Q: What does ML-r²SCAN give for the (110) surface plane of tetragonal strontium lithium nitridoaluminate (LiSrAl3N4) (space group I4_1/a)?
A: The ionization potential is 2.89 eV.